# Output of a DFT surrogate for real and hypothetical materials (not simulated directly)

We ran ML-DFT (r2SCAN) on amorphous Ti65Hf28Cu7 (remark: a learned potential made the glass) and found that its density is 7.84 g/cm^3.

We ran ML-r2SCAN+rVV10 on amorphous Se<sub>0.61</sub>Sb<sub>0.31</sub>Ge<sub>0.06</sub>Al<sub>0.02</sub> (remark: a learned potential made the glass) and found that its density is 4.96 g/cm^3.

When amorphous hafnium silicon lanthanum oxynitride (Hf<sub>0.59</sub>Si<sub>0.22</sub>La<sub>0.19</sub>O<sub>1.607</sub>N<sub>0.199</sub>) is calculated with ML-r2SCAN+rVV10 (remark: a learned potential made the glass), the density is 7.41 g/cm^3.

We ran ML-r2SCAN+rVV10 on amorphous Ti91W9 oxide (remark: a learned potential made the glass) and found that its density is 4.28 g/cm^3.

We ran ML-r2SCAN+rVV10 on amorphous lanthanum aluminum silicon oxynitride (La<sub>0.89</sub>Al<sub>0.06</sub>Si<sub>0.05</sub>O<sub>1.392</sub>N<sub>0.089</sub>) (remark: a learned potential made the glass) and found that its density is 6.00 g/cm^3.

When amorphous B<sub>0.57</sub>Mg<sub>0.43</sub>O<sub>1.28</sub> is calculated with ML-r2SCAN+rVV10 (remark: a learned potential made the glass), the density is 2.50 g/cm^3.

When amorphous Se<sub>0.82</sub>Pb<sub>0.18</sub> is calculated with ML-r2SCAN+rVV10 (remark: a learned potential made the glass), the density is 5.21 g/cm^3.

We ran ML-r2SCAN+rVV10 on amorphous As50Ga37W13 oxide (remark: a learned potential made the glass) and found that its density is 4.51 g/cm^3.

When amorphous HfSiGeO<sub>x</sub> (Hf:Si:Ge = 85:8:7) is calculated with ML-r2SCAN+rVV10 (remark: a learned potential made the glass), the density is 8.56 g/cm^3.

When amorphous Sn<sub>0.52</sub>In<sub>0.27</sub>Si<sub>0.12</sub>Al<sub>0.09</sub>O<sub>1.82</sub> is calculated with ML-r2SCAN+rVV10 (remark: a learned potential made the glass), the density is 5.95 g/cm^3.

We ran ML-r2SCAN+rVV10 on amorphous Ge<sub>0.34</sub>Te<sub>0.34</sub>Ga<sub>0.26</sub>S<sub>0.06</sub> (remark: a learned potential made the glass) and found that its density is 5.24 g/cm^3.

We ran ML-r2SCAN+rVV10 on amorphous HfZrSiO<sub>x</sub> (Hf:Zr:Si = 86:9:5) (remark: a learned potential made the glass) and found that its density is 8.82 g/cm^3.